Approximate values: calculated results with some random noise added.

The approximate r²SCAN+rVV10 with HSE06 band edges prediction for the E_c(CaI2) - E_c(WSe2) of 1L-CaI2/1L-WSe2 is 1.0 eV.
The E_c(MgAl2Se4) - E_c(WS2) for 1L-MgAl2Se4/1L-WS2, according to approximate r²SCAN+rVV10 with HSE06 band edges, is 0.6 eV.
Approximate r²SCAN+rVV10 with HSE06 band edges puts the E_c(In2Se3-tet) - E_c(ZrNI) for 1L-In2Se3-tet/1L-ZrNI at about 0.7 eV.
We report the approximate r²SCAN+rVV10 with HSE06 band edges E_c(SnSe2) - E_c(BiTeCl) for 1L-SnSe2/1L-BiTeCl as about 0.29 eV.
Checked the approximate r²SCAN+rVV10 with HSE06 band edges E_c(Mo0.75W0.25S2) - E_c(HfSSe) for 1L-Mo0.75W0.25S2/1L-HfSSe and got about 0.92 eV.
Based on approximate r²SCAN+rVV10 with HSE06 band edges, the E_c(MoTe2) - E_c(ZrS3) for 1L-MoTe2/1L-ZrS3 is estimated at 0.5 eV.
